Machine-learning estimates, not calculations

## Pnma ZrPtGe (100)/Cmc21 Bi2GeO5 (100)
estimated r2SCAN+rVV10 results
remark: this method failed a lab check: work of separation
work of separation per unit area: 3.85 J m⁻²

## P63/mmc VP (10-10)/Fm-3m NbC (100)
estimated r2SCAN+rVV10 results
work of separation per unit area: 2.32 J m⁻²

## P6/mmm YCu5 (10-10)/P63/mmc MnTe (0001)
estimated r2SCAN+rVV10 results
remark: this method failed a lab check: work of separation
work of separation per unit area: 1.5 J m⁻²

## Fm-3m ThO2 (110)/Pm-3m CsHgF3 (110)
estimated r2SCAN+rVV10 results
work of separation per unit area: 1.06 J m⁻²